A fitted model's guesses (not first-principles results).

BaCaSi (space group Pnma) (at 300 K) was studied in ML-r2SCAN, where its lattice thermal conductivity (c) equals 1.73 W/(m K). Within ML-r2SCAN, Eu2CdP2 (space group Cmc21) (at 300 K) is found to have a lattice thermal conductivity (c) of 2.46 W/(m K).